At the ML model of a dielectric-dependent hybrid with spin–orbit coupling level, β-Al0.25Ga1.75O3/β-Ga2O3 on β-AlIn0.5Ga0.5O3(−201) (remark: this method failed a lab check) shows a conduction band lineup (β-Ga2O3 measured from β-Al0.25Ga1.75O3) of -0.16 eV.

At the ML model of a dielectric-dependent hybrid with spin–orbit coupling level, the interface of β-Al0.25In0.5Ga1.25O3 with β-Ga2O3, coherently strained to (001)-oriented β-Al0.5Ga1.5O3 (remark: this method failed a lab check) shows a conduction band lineup (β-Ga2O3 measured from β-Al0.25In0.5Ga1.25O3) of 0.26 eV.

At the ML model of a dielectric-dependent hybrid with spin–orbit coupling level, β-Al0.75In0.25GaO3/β-Al1.25In0.25Ga0.5O3 on β-Al0.25Ga1.75O3(001) (remark: this method failed a lab check) shows a conduction band lineup (β-Al1.25In0.25Ga0.5O3 measured from β-Al0.75In0.25GaO3) of 0.23 eV.

At the ML model of a dielectric-dependent hybrid with spin–orbit coupling level, the interface of KNbO3 with SrHfO3, coherently strained to (001)-oriented SrSnO3 (remark: this method failed a lab check) shows a conduction band lineup (SrHfO3 measured from KNbO3) of 3.03 eV.